Surrogate-model predictions

estimated r²SCAN gives Ta migration by the vacancy mechanism in SiC in F-43m (3C, on Si's site, paired with a vacancy of Si, charge +2) a migration barrier of 5.65 eV.

ML-predicted HSE06 gives a lutetium substitutional on hafnium complexed with a boron substitutional on hafnium (Lu_Hf–B_Hf) in monoclinic hafnium(IV) oxide in #14 a binding energy (energy released on pairing) for (B_Hf–Lu_Hf)⁺ formed from B_Hf⁺ + Lu_Hf⁰ of 1.33 eV.